Approximate values from a learned model.

We ran an ML model of a dielectric-dependent hybrid + SOC on the KTaO3/Sr0.5Ba0.5TiO3 interface grown on BaTiO3(001) (remark: this method failed a lab check) and found that its VBM of KTaO3 relative to Ba0.5Sr0.5TiO3 is -0.4 eV.

When KMgH3(110)/Ag2BaS2(10-11) is calculated with ML-r2SCAN+rVV10 with HSE06 band edges, the VBM of KMgH3 relative to Ag2BaS2 is -1.0 eV.